Estimates for ideal, clean interfaces

At the estimated r2SCAN+rVV10 level, the TiRu(110) (Pm-3m)/iridium triarsenide (110) (Im-3) interface (remark: this method failed a lab check: work of separation) shows a work of separation of 3.25 J/m².

According to estimated r2SCAN+rVV10, P63/mmc Mg(0001) on Pnma IrSi(010) has a work of separation of 2.93 J/m².

At the estimated r2SCAN+rVV10 level, the Sr2Nb5O9(001) (P4/mmm)/Ca4As2O(001) (I4/mmm) interface (remark: this method failed a lab check: work of separation) shows a work of separation of 0.94 J/m².

According to estimated r2SCAN+rVV10, Im-3m Na(100) on P63/mmc Mg(10-10) has a work of separation of 0.72 J/m².

According to estimated r2SCAN+rVV10, the indium phosphide (110) (F-43m)/rubidium selenide (110) (Fm-3m) interface has a work of separation of 0.62 J/m².

According to estimated r2SCAN+rVV10, the diyttrium carbide (10-14) (R-3m)/hafnium disilicide (010) (Cmcm) interface has a work of separation of 3.56 J/m².

At the estimated r2SCAN+rVV10 level, the tantalum diantimonide (001) (C2/m)/aluminum nitride (10-10) (P63mc) interface (remark: this method failed a lab check: work of separation) shows a work of separation of 2.71 J/m².

According to estimated r2SCAN+rVV10, the scandium monogermanide (111) (Cmcm)/ytterbium(111) (Fm-3m) interface has a work of separation of 1.85 J/m².

According to estimated r2SCAN+rVV10, the Zr3AlN(010) (Cmcm)/CsHgF3(110) (Pm-3m) interface (remark: this method failed a lab check: work of separation) has a work of separation of 3.73 J/m².

According to estimated r2SCAN+rVV10, P63/mmc Ru(0001) on Pnma LaGaO3(110) (remark: this method failed a lab check: work of separation) has a work of separation of 1.4 J/m².

According to estimated r2SCAN+rVV10, the Pd4Se(100) (P-421c)/CaGeN2(001) (I-42d) interface (remark: this method failed a lab check: work of separation) has a work of separation of 2.63 J/m².

According to estimated r2SCAN+rVV10, the tantalum hemicarbide (0001) (P-3m1)/TaNi2(110) (I4/mmm) interface has a work of separation of 5.26 J/m².

According to estimated r2SCAN+rVV10, the tetracalcium trialuminate (100) (I-43m)/strontium orthotitanate (001) (I4/mmm) interface has a work of separation of 1.37 J/m².

According to estimated r2SCAN+rVV10, the Ca4As2O(101) (I4/mmm)/CaMg2Bi2(0001) (P-3m1) interface has a work of separation of 1.15 J/m².

According to estimated r2SCAN+rVV10, the Ca3PN(110) (Pm-3m)/Na4OI2(001) (I4/mmm) interface has a work of separation of 0.23 J/m².

At the estimated r2SCAN+rVV10 level, Pmn21 Cu3AsS4(010) on Pmn21 Cu2CdSiS4(010) shows a work of separation of 0.82 J/m².

According to estimated r2SCAN+rVV10, the Ag2BaS2(0001) (P-3m1)/gallium phosphide (110) (F-43m) interface has a work of separation of 0.69 J/m².

At the estimated r2SCAN+rVV10 level, the diyttrium carbide (0001) (R-3m)/bismuth iridate (111) (Fd-3m) interface shows a work of separation of 5.17 J/m².

At the estimated r2SCAN+rVV10 level, the copper diselenide (101) (Pnnm)/cadmium silicon arsenide (101) (I-42d) interface (remark: this method failed a lab check: work of separation) shows a work of separation of 0.47 J/m².

According to estimated r2SCAN+rVV10, the TiIr3(111) (Pm-3m)/Ta3AlC2(0001) (P63/mmc) interface has a work of separation of 5.94 J/m².

According to estimated r2SCAN+rVV10, the tantalum nitride (11-20) (P-6m2)/titanium dioxide (110) (P42/mnm) interface (remark: this method failed a lab check: work of separation) has a work of separation of 2.32 J/m².

According to estimated r2SCAN+rVV10, the LaPt2(110) (Fd-3m)/gallium nitride (110) (F-43m) interface (remark: this method failed a lab check: work of separation) has a work of separation of 2.22 J/m².

According to estimated r2SCAN+rVV10, the AuSn(10-11) (P63/mmc)/barium zirconate (100) (Pm-3m) interface (remark: this method failed a lab check: work of separation) has a work of separation of 0.91 J/m².

According to estimated r2SCAN+rVV10, the niobium nitride (10-10) (P-6m2)/lithium cobalt oxide (0001) (R-3m) interface (remark: this method failed a lab check: work of separation) has a work of separation of 1.06 J/m².

At the estimated r2SCAN+rVV10 level, Fm-3m Pt(100) on P-3m1 ZrTe2(0001) shows a work of separation of 1.58 J/m².

According to estimated r2SCAN+rVV10, the boron(10-11) (R-3m)/bismuth telluride (0001) (R-3m) interface has a work of separation of 1.49 J/m².

According to estimated r2SCAN+rVV10, P4/mmm Sr2Nb5O9(001) on F-43m ScPdSb(100) (remark: this method failed a lab check: work of separation) has a work of separation of 1.16 J/m².

At the estimated r2SCAN+rVV10 level, the Cu3Sn(001) (Pmmn)/ruthenium dioxide (110) (P42/mnm) interface shows a work of separation of 1.49 J/m².

At the estimated r2SCAN+rVV10 level, Pm-3m SrTl(110) on P-3m1 Mg3Sb2(0001) (remark: this method failed a lab check: work of separation) shows a work of separation of 1.12 J/m².

At the estimated r2SCAN+rVV10 level, the zirconium trisulfide (001) (P21/m)/gallium oxide (01-12) (R-3c) interface shows a work of separation of 0.38 J/m².

According to estimated r2SCAN+rVV10, P63/mmc Tc(10-10) on F-43m TaRuSb(110) (remark: this method failed a lab check: work of separation) has a work of separation of 3.7 J/m².

At the estimated r2SCAN+rVV10 level, the Ba2ZnN2(110) (I4/mmm)/indium arsenide (110) (F-43m) interface shows a work of separation of 0.98 J/m².